# Neural-network predictions for real and hypothetical materials

[ML-hybrid DFT (HSE06)] Li10 Na2 S10 Zr1 [Pc]: predicted band gap Eg = 2.69 eV
[ML-GW (G₀W₀@r²SCAN)] ScTl4Cu2Si2S2O8 [P-1]: predicted band gap Eg = 1.64 eV
[ML-hybrid DFT (HSE06)] Ba2 Cd1 Ce1 S5 [Cmc21]: predicted band gap Eg = 1.97 eV
[ML-hybrid DFT (HSE06)] B1 Cu1 Ge2 P4 [I-4]: predicted band gap Eg = 0.97 eV
[ML-hybrid DFT (HSE06)] Ca4 Mn3 O10 Ti1 [P1]: predicted band gap Eg = 1.26 eV
[ML-hybrid DFT (HSE06)] C18H16N6 [P21/c]: predicted band gap Eg = 3.62 eV
[ML-hybrid DFT (HSE06)] Ce1 K2 La1 S4 [P2/c]: predicted band gap Eg = 3.02 eV
[ML-hybrid DFT (HSE06)] RaSr6PbMg4Ti7O26 [Cm]: predicted band gap Eg = 3.43 eV
[ML-hybrid DFT (HSE06)] Ge1 Ir2 Li2 Si1 Ti1 Zr1 [P-4m2]: predicted band gap Eg = 1.82 eV
[ML-hybrid DFT (HSE06)] Au3 Sb2 Sr1 [P-1]: predicted band gap Eg = 0.00 eV
[ML-hybrid DFT (HSE06)] Be1 Te8 Ti6 [P-3]: predicted band gap Eg = 0.00 eV
[ML-hybrid DFT (HSE06)] Co1 Pb15 S48 [Cm]: predicted band gap Eg = 0.89 eV